Properties predicted by machine learning for real and hypothetical materials (not first-principles results)

When tetragonal ZnAl2SiAs4 (I-42m, no. 121) is calculated with ML-HSE06, the energy of formation is -0.45 eV per atom.
We ran ML-r2SCAN with HSE06 band edges on the Ge self-interstitial (Ge_i) in orthorhombic Ba2GeO4 (Pna2_1, no. 33) (in the growth regime where the defect forms most readily) (remark: further charges may be stable) and found that its formation energy with Fermi level in mid gap is 3.00 eV.
When orthorhombic Mn4Tc2Os3N6 (Pnnm, no. 58) is calculated with ML-r²SCAN, the bulk modulus is 251 GPa.
When La2MgAg3Ga4 (P-4m2) is calculated with ML-r²SCAN, the energy of formation is -0.45 eV per atom.
We ran ML-r²SCAN on a dilute Mo solute in Ag (Fm-3m) and found that its heat of solution from its element is 2.63 eV.
When tetragonal Hf3Th2Nb3W2C5N20 (P4/mmm, no. 123) is calculated with ML-r²SCAN, the shear modulus is 75 GPa.
When monoclinic Ca2BiCuSe6 (P2_1/c, no. 14) is calculated with ML-r²SCAN (remark: without LO-TO splitting), the top optical phonon is 236 cm⁻¹.
When cubic CdTa2O6 (Fm-3m, no. 225) is calculated with ML-r²SCAN, the electronic permittivity is 5.48.